Estimates for ideal, clean interfaces

According to surrogate r²SCAN+rVV10, W (110) bonded to LaB6 (111) (calcium hexaboride type) (remark: this method has passed no lab check, and failed one on pairs that react) has a separation work of 3.39 J/m².
At the surrogate r²SCAN+rVV10 level, CoPt (100) [P4/mmm] on top of HfS3 (001) [P2_1/m] (remark: this method failed a lab check: work of separation) shows an ideal work of separation (W_sep) of 2.17 J/m².
According to surrogate r²SCAN+rVV10, SiC (100) [F-43m] on top of CdZnTe2 (100) [P-4m2] [zincblende (110)] has an ideal work of separation (W_sep) of 2.26 J/m².
According to surrogate r²SCAN+rVV10, LiC (112) [Immm] on top of Cs2PtCl6 (110) [Fm-3m] has an ideal work of separation (W_sep) of 0.26 J/m².
According to surrogate r²SCAN+rVV10, AlP (110) [F-43m] on top of Ga2AsP (001) [P-4m2] [zincblende (100)] has an ideal work of separation (W_sep) of 1.17 J/m².
According to surrogate r²SCAN+rVV10, PdGa (111) [P2_13] on top of SrF2 (111) [Fm-3m] (remark: this method failed a lab check: work of separation) has an ideal work of separation (W_sep) of 0.59 J/m².
According to surrogate r²SCAN+rVV10, ThN (100) [Fm-3m] on top of PrH2 (110) [Fm-3m] has an ideal work of separation (W_sep) of 1.3 J/m².
According to surrogate r²SCAN+rVV10, Pbam Bi2Al4O9(010) on P3121 GeO2(10-10) has an ideal work of separation (W_sep) of 0.94 J/m².